Neural-network predictions for possibly hypothetical materials.

Q: What does ML-DFT (r2SCAN) give for Mg2Sr8S5O5 (111) (Cm, monoclinic)?
A: The ionization potential is 4.12 eV.

Task: estimate the ML-DFT (r2SCAN) result for Er2SiBr2 (01-14) (P-3m1, trigonal) (remark: 4f levels left out).
Answer: ionization potential 4.33 eV

Task: estimate the ML-r2SCAN+U result for AgSbO4H2 (011) (P21/c, monoclinic).
Answer: ionization potential 6.06 eV

Q: What does ML-DFT (r2SCAN) give for the (102) surface of Zn3Si2O7 (P21)?
A: The ionization potential is 7.26 eV.

Q: What does ML-DFT (r2SCAN) give for N2H8NaLuF6 (111) (Fm-3m, cubic)?
A: The ionization potential is 7.75 eV.

Task: estimate the ML-DFT (r2SCAN) result for La2Ba3O6 (0001) (P-3m1, trigonal).
Answer: ionization potential 4.27 eV

Q: What does ML-DFT (r2SCAN) give for the (001) surface of Be2(BO3)I (P21/c)?
A: The ionization potential is 6.71 eV.

Task: estimate the ML-r2SCAN+rVV10 result for BeK2Sb (100) (Cmcm, orthorhombic).
Answer: ionization potential 1.78 eV

Task: estimate the ML-r2SCAN+rVV10 result for the (001) surface of Bi2Te2Pd2O9 (P21/m).
Answer: ionization potential 4.61 eV

Task: estimate the ML-DFT (r2SCAN) result for CrTl2LiF6 (10-10) (P-3m1, trigonal).
Answer: ionization potential 5.51 eV

Q: What does ML-DFT (r2SCAN) give for Hf2Gd2O7 (010) (Pmm2, orthorhombic)?
A: The ionization potential is 6.24 eV.

Task: estimate the ML-DFT (r2SCAN) result for HfLi2N2 (0001) (P-3m1, trigonal).
Answer: ionization potential 2.20 eV

Task: estimate the ML-r2SCAN+rVV10 result for the (001) surface of CaV2O6 (C2/m).
Answer: ionization potential 7.51 eV

Task: estimate the ML-r2SCAN+rVV10 result for the (011) surface of RbLi2Sc3O6 (P2/m).
Answer: ionization potential 4.47 eV

Q: What does ML-r2SCAN+U give for VTaCa2O6 (011) (P21/c, monoclinic)?
A: The ionization potential is 3.31 eV.

Q: What does ML-r2SCAN+rVV10 give for Zn2MgTe3 (001) (P21/m, monoclinic)?
A: The ionization potential is 5.69 eV.

Task: estimate the ML-r2SCAN+rVV10 result for InMgSbSe (11-20) (R3m, rhombohedral).
Answer: ionization potential 4.96 eV

Task: estimate the ML-r2SCAN+rVV10 result for C14H34N12O12S4 (010) (P-1, triclinic).
Answer: ionization potential 5.89 eV

Q: What does ML-r2SCAN+rVV10 give for the (0001) facet of boron subarsenide (B6As)?
A: The ionization potential is 5.82 eV.

Task: estimate the ML-DFT (r2SCAN) result for TaGaO4 (110) (P-421m, tetragonal).
Answer: ionization potential 8.05 eV

Q: What does ML-DFT (r2SCAN) give for Cr10O6F19 (001) (P21/m, monoclinic)?
A: The ionization potential is 6.29 eV.

Task: estimate the ML-DFT (r2SCAN) result for Zn2Mg4Sr3N6 (100) (C2/m, monoclinic).
Answer: ionization potential 2.71 eV

Task: estimate the ML-DFT-PBEsol result for the (001) surface of MoO3 (P21/m).
Answer: ionization potential 8.74 eV

Task: estimate the ML-DFT (r2SCAN) result for Bi2SO6 (110) (Aea2, orthorhombic).
Answer: ionization potential 6.31 eV

Q: What does ML-r2SCAN+rVV10 give for Fe2Cd3Ge3O12 (110) (Ia-3d, cubic)?
A: The ionization potential is 6.03 eV.

Q: What does ML-DFT (r2SCAN) give for NaPO3 (001) (P-1, triclinic)?
A: The ionization potential is 7.16 eV.

Q: What does ML-DFT (r2SCAN) give for ZnO (100) (Pbam, orthorhombic)?
A: The ionization potential is 5.84 eV.

Task: estimate the ML-DFT (r2SCAN) result for MgZnO2 (102) (I-42d, tetragonal).
Answer: ionization potential 5.74 eV

Task: estimate the ML-r2SCAN+rVV10 result for the (100) surface of Cs2MgS3 (P-1).
Answer: ionization potential 3.81 eV

Q: What does ML-r2SCAN+rVV10 give for TiNa4TeSe3 (112) (P21, monoclinic)?
A: The ionization potential is 4.57 eV.

Task: estimate the ML-DFT (r2SCAN) result for the (10-10) surface of Pr3HfAs2F7 (P63/mmc) (remark: 4f levels left out).
Answer: ionization potential 3.99 eV

Task: estimate the ML-DFT (r2SCAN) result for Ta2Ba3O8 (01-12) (R-3m, rhombohedral).
Answer: ionization potential 5.70 eV